None of the values below was calculated or measured; each is a machine-learned estimate of what the named method would yield. Some random noise has been added.

Next is a complex of one vacancy and two Si on adjoining lattice sites in germanium (Ge) after capturing the Mo interstitial (remark: all defects neutral), where ML-HSE06 puts the interstitial-to-cluster binding energy at 3.7 eV.
The ML-HSE06 result for the binding energy (positive if they attract) (between neutral defects) of Mn substituting for Mo paired with Ni substituting for Mo (MnMo–NiMo) in 2H-moly disulfide (#194) is 0.8 eV.
Note that the ML-HSE06 binding energy (cost of moving the two defects far apart, all species neutral) for ML WSe2 containing the Li adatom and N on the Se sublattice as nearest neighbours is 2.80 eV.
The value we adopt for the ML-r²SCAN+rVV10 work of separation (relaxed, with the impurity staying on whichever surface gives the lower energy) of an overlayer of CuZn (110) on Ni2Si (210) (Co2Si type) with F at a coverage of 2/3 ML at the buried interface (remark: this method has passed no lab check, and failed one on pairs that react) is about 1.16 J m-2.
Density functional theory with ML-r²SCAN+rVV10 puts the work of separation for an interface holding Cl at 1/4 monolayer coverage between Tl (0001) and PtSi (011) (MnP type) (remark: this method has passed no lab check, and failed one on pairs that react) at about 1.0 J m-2.
For a bismuth–tantalum defect pair (BiIn–TaIn) in InP, we find the ML-HSE06 binding energy (positive if they attract) (between neutral defects) to be 0.84 eV.
